Surrogate-model predictions

When the Ni (001)/BaF₂ (111) (fluorite structure) interface is calculated with ML-r2SCAN+rVV10 (remark: this method failed a lab check: a work of adhesion's change between two substrates), the work of interfacial separation per unit area is 0.67 J m⁻².

We ran ML-r2SCAN+rVV10 on P6222 CrSi2(10-10) on Pmna PdP2O6(010) and found that its interface separation energy is 1.45 J m⁻².

When the Ti₃Al (0001)/CsF (100) interface is calculated with ML-r2SCAN+rVV10 (remark: this method failed a lab check: work of separation), the interface separation energy is 0.8 J m⁻².

We ran ML-r2SCAN+rVV10 on the MgSe (100)/InS (100) interface and found that its interface separation energy is 0.53 J m⁻².